Ir3CoFe4Zr5Ca [P-3m1]
functional: ML-r2SCAN meta-GGA
largest on-site spin moment (sphere-integrated): 2.47 μ_B